Estimates for ideal, clean interfaces

When Cmcm CaPtO<sub>3</sub>(110) on top of R-3m BaTiF<sub>6</sub>(11-20) is calculated with estimated r2SCAN+rVV10, the work of separation is 0.8 J/m². We ran estimated r2SCAN+rVV10 on C2/m Nb<sub>2</sub>Se(001) on top of Fm-3m Ag(110) and found that its work of separation is 1.2 J/m². We ran estimated r2SCAN+rVV10 on Fm-3m NdTe(100) on top of Fm-3m NaF(100) (remark: this method failed a lab check: work of separation) and found that its work of separation is 0.4 J/m². When Cmmm Nb<sub>5</sub>B<sub>6</sub>(010) on top of Cmcm BaPd(010) is calculated with estimated r2SCAN+rVV10, the work of separation is 2.1 J/m². When Fm-3m YB<sub>12</sub>(110) on top of P6/mmm MgB<sub>2</sub>(10-11) is calculated with estimated r2SCAN+rVV10, the work of separation is 3.2 J/m². When NiAl(110) on CoSi(110) (FeSi structure) is calculated with estimated r2SCAN+rVV10 (remark: this method has passed no lab check, and failed one on pairs that react), the work of separation is 2.8 J/m². We ran estimated r2SCAN+rVV10 on Fd-3m LaMg<sub>2</sub>(111) on top of R-3m CsICl<sub>2</sub>(01-12) (remark: this method failed a lab check: work of separation) and found that its work of separation is 2.2 J/m². When Fm-3m Pd(100) on top of Fm-3m K<sub>2</sub>PdCl<sub>6</sub>(100) is calculated with estimated r2SCAN+rVV10 (remark: this method failed a lab check: work of separation), the work of separation is 0.6 J/m². We ran estimated r2SCAN+rVV10 on P6/mmm LaGa<sub>2</sub>(10-11) on top of P6<sub>3</sub>/mmc NiSb(10-11) and found that its work of separation is 2.2 J/m². We ran estimated r2SCAN+rVV10 on P63/mmc VP(10-10) on Cmmm Ta5B6(010) and found that its work of separation is 4.9 J/m². When Fm-3m LiF(100) on top of P4<sub>2</sub>/mnm TiO<sub>2</sub>(100) is calculated with estimated r2SCAN+rVV10, the work of separation is 0.3 J/m². We ran estimated r2SCAN+rVV10 on Bi(0001) on W2B(101) (CuAl2 structure) (remark: this method has passed no lab check, and failed one on pairs that react) and found that its work of separation is 1.9 J/m². When P63/mmc Ta3AlC2(0001) on P63/mmc Zr(0001) is calculated with estimated r2SCAN+rVV10, the work of separation is 4.5 J/m². When F-43m Li2AgSb(110) on Pca21 ZrO2(100) is calculated with estimated r2SCAN+rVV10, the work of separation is 0.9 J/m². We ran estimated r2SCAN+rVV10 on Im-3m Mo(110) on Fm-3m TbAs(100) and found that its work of separation is 2.6 J/m². When Im-3m Li(110) on Fm-3m K2Se(110) is calculated with estimated r2SCAN+rVV10 (remark: this method failed a lab check: work of separation), the work of separation is 0.5 J/m². We ran estimated r2SCAN+rVV10 on Fm-3m Au(110) on top of P6<sub>3</sub>/mmc Ru(0001) and found that its work of separation is 3.1 J/m². We ran estimated r2SCAN+rVV10 on Pm-3n V<sub>3</sub>Ge(111) on top of Pnnm RuSb<sub>2</sub>(010) (remark: this method failed a lab check: work of separation) and found that its work of separation is 3.1 J/m². When Pm-3m LuMg(110) on top of R-3m B<sub>6</sub>P(10-11) is calculated with estimated r2SCAN+rVV10 (remark: this method failed a lab check: work of separation), the work of separation is 4.2 J/m². We ran estimated r2SCAN+rVV10 on P6422 TaSi2(10-10) on Fm-3m NiSi2(110) and found that its work of separation is 2.7 J/m². When YOF(0001) (rhombohedral oxyfluoride structure) with an In(101) overlayer is calculated with estimated r2SCAN+rVV10 (remark: this method failed a lab check: a work of adhesion's change between two substrates), the work of separation is 0.3 J/m². When Im-3m Ta(110) on top of P2/c GdTaO<sub>4</sub>(010) is calculated with estimated r2SCAN+rVV10 (remark: this method failed a lab check: work of separation), the work of separation is 1.9 J/m². When P6<sub>3</sub>/mmc Mg(10-10) on top of R-3m TlBiS<sub>2</sub>(0001) is calculated with estimated r2SCAN+rVV10 (remark: this method failed a lab check: work of separation), the work of separation is 0.3 J/m². When GeO<sub>2</sub>(110) (rutile structure) with an Al(111) overlayer is calculated with estimated r2SCAN+rVV10 (remark: this method failed a lab check: a work of adhesion's change between two substrates), the work of separation is 1.5 J/m². When Pnma LaYO3(110) on R-3 Ba2BiSbO6(0001) is calculated with estimated r2SCAN+rVV10, the work of separation is 1.8 J/m². We ran estimated r2SCAN+rVV10 on R-3m Al<sub>4</sub>C<sub>3</sub>(0001) on top of R-3m TlSbTe<sub>2</sub>(0001) and found that its work of separation is 0.3 J/m². When P6/mmm TiB<sub>2</sub>(10-12) on top of P6/mmm YCu<sub>5</sub>(10-10) is calculated with estimated r2SCAN+rVV10, the work of separation is 3.2 J/m². We ran estimated r2SCAN+rVV10 on Cu3Au(111) on Si2N2O(110) (sinoite structure) (remark: this method failed its lab check) and found that its work of separation is 1.7 J/m². When Bi(0001) on N-ended Ti3AlN(001) (antiperovskite structure) is calculated with estimated r2SCAN+rVV10 (remark: this method has passed no lab check, and failed one on pairs that react), the work of separation is 1.5 J/m². We ran estimated r2SCAN+rVV10 on Pnma Sb<sub>2</sub>Se<sub>3</sub>(100) on top of Fm-3m KH(110) and found that its work of separation is 0.5 J/m². When ZnTiO<sub>3</sub>(10−14) (ilmenite structure) with a K(110) overlayer is calculated with estimated r2SCAN+rVV10 (remark: this method failed a lab check: a work of adhesion's change between two substrates), the work of separation is 0.9 J/m². When P6<sub>3</sub>/mmc Tb(10-10) on top of Fm-3m SrS(100) is calculated with estimated r2SCAN+rVV10 (remark: this method failed a lab check: work of separation), the work of separation is 0.7 J/m².